Rough figures, taken from calculations and perturbed at random.

For a system consisting of a tetragonal ZnSnP₂(110)/tetragonal HgCdTe₂(100) [zincblende (110)] junction, the approximate r2SCAN+rVV10 with HSE06 band edges valence band offset E_v(ZnSnP₂) − E_v(HgCdTe₂) is about -0.16 eV.
Applied to migration of the phosphorus interstitial in orthorhombic disilicon dinitride oxide (Cmc2₁, q = +1), approximate r²SCAN gives the upper-bound migration energy E_m parallel to the (1 0 0) plane as 2.8 eV.
Estimated energy to transfer the dopant from the GaAs interior to the interface for interstitial Cu at the In₀.₂₅Ga₀.₇₅As/GaAs(001) interface (areal density 1.56 × 10¹⁴ cm⁻²) (approximate r²SCAN): about -0.11 eV.
We report the approximate HSE06+SOC conduction band offset E_c(Hg₀.₂₅Cd₀.₇₅S) − E_c(MgS₀.₁₂₅Se₀.₈₇₅) for MgS0.125Se0.875/Hg0.25Cd0.75S on InP(110) as about -1.53 eV.
Method: approximate HSE; property: three-dimensional migration energy; structure: migration of the vanadium interstitial in tetragonal strontium titanate (I4/mcm, q = +5); value: about 2.5 eV.
Q: What is the approximate HSE metastable (0/-) defect level below the bottom of the conduction band for a pair made of fluorine replacing oxygen and sulfur replacing oxygen in monoclinic hafnium oxide (remark: a level of F_O–S_O may be missing)? A: -0.2 eV.
The approximate HSE result for the binding energy (Fermi level in the middle of the gap, isolated defects minus complex) of B on C's site next to Be on C's site in C (Fd-3m) is -0.6 eV.
This section concerns a substitutional N impurity (Ge or Si site) at the Ge-on-Si(001) interface (areal density 1.69 × 10¹⁴ cm⁻²) (remark: another sort of site lies lower), whose energy difference ΔE for Ge-site substitution in bulk-like Ge, measured from the main interface site in approximate HSE is about 0.46 eV.
Using approximate r²SCAN, we find that the energy to transfer the dopant from the Si₀.₂₅Ge₀.₇₅ interior to the interface for Mg in place of Ge or Si at the interface of Ge on Si0.25Ge0.75(001) (0.79×10¹⁴ per cm²) (remark: the alloy is an ordered stand-in) is about -0.29 eV.
Evaluating the valence band offset E_v(BiVO₄) − E_v(YScO₃) for an orthorhombic BiVO₄(010)/perovskite YScO₃(110) junction with approximate r2SCAN+rVV10 with HSE06 band edges gives about -0.60 eV.
The segregation free energy at grain boundaries (ΔF_seg) for H in W at 700 K, according to approximate r²SCAN, is -1.0 eV.
Here the migration barrier ΔE_m in all three dimensions (upper limit) for migration of the hafnium interstitial in monoclinic zirconia (P2₁/c, q = +2) is given by approximate r²SCAN as 2.48 eV.
Approximate HSE ΔE_seg (bulk Si → interface) for the Ge/Si(001) heterojunction with Li incorporated interstitially at the interface (areal density 1.69 × 10¹⁴ cm⁻²): about 0.0 eV.
This section concerns a pair made of gallium on the arsenic site and selenium replacing arsenic in zincblende gallium arsenide, whose binding energy (neutral defects, isolated defects minus complex) in approximate HSE is about 1.76 eV.
At the approximate HSE level, the metastable (5+/4+) defect level below the bottom of the conduction band for C on O's site next to Sc on Zr's site in monoclinic ZrO2 (P21/c) is 1.8 eV.
